## Co₂CuSb (Fm3̄m)
ML-DFT-r2SCAN results
formation enthalpy: 0.2 eV per atom

## BiMn₂O₂(AsO₄) (Pnma)
ML-r²SCAN+U results
formation enthalpy: -1.7 eV per atom

## Ba₂Sr₂BeO₅ (P3̄m1)
ML-DFT-r2SCAN results
formation enthalpy: -2.8 eV per atom

## K4Cu2SbAs (I212121)
ML-DFT-r2SCAN results
formation enthalpy: -0.4 eV per atom